# Learned estimates of DFT results for known or invented materials (not calculations)

[ML-r2SCANh] Sc4Si3O12 (I-43d): electronic permittivity = 3.43
[ML-r2SCANh] SrPtAs2O5 (Pccn): electronic permittivity = 3.75
[ML-hybrid DFT (HSE06)] Sr2AlSbS5 (Cmc21): electronic permittivity = 6.04
[ML-r2SCANh] Ca5In2S8 (P-3m1): electronic permittivity = 4.63
[ML-hybrid DFT (HSE06)] Nd3Ti2Co3Ge14Te3O50 (P-1): electronic permittivity = 4.10
[ML-r2SCAN and r2SCAN+rVV10] CaSrSe2 (R-3m): electronic permittivity = 4.89
[ML-hybrid DFT (HSE06)] SrCuSF (P4/nmm): electronic permittivity = 4.55
[ML-hybrid DFT (HSE06)] gallium borate (P21): electronic permittivity = 2.83
[ML-DFT (r2SCAN)] K4Ra3Na2Mg2Ta4O21 (I-4): electronic permittivity = 3.56
[ML-DFT (r2SCAN)] KNaAg2Te2 (C2/m): electronic permittivity by r2SCAN = 6.70
[ML-r2SCAN+U and HSE06] Ga2SnTeO6 (I4/m): electronic permittivity = 4.56
[ML-HSE06, on the structure from r2SCAN] Fr2AgCuF6 (I4/mmm): electronic permittivity in HSE06 = 3.70
[ML-r2SCAN and HSE06] Na2ZrF7 (C2/c): electronic permittivity = 2.38
[ML-hybrid DFT (HSE06)] BaAl2Ti2O8 (P-3): electronic permittivity = 2.76
[ML-r2SCANh] Tm3In5O12 (Ia-3d): electronic permittivity = 4.00
[ML-DFT (r2SCAN)] CsHfO(BrO3)3 (P21): electronic permittivity = 2.94